ML-r²SCAN predicts that the (110) surface of Ir13Nd4Ge12 (space group I-43m) has a surface energy σ of 1.5 J m-2.
ML-r2SCAN+rVV10 predicts that Tl3ScP2O8(10-13) surface (space group P-3m1, No. 164) has a surface energy σ of 0.6 J m-2.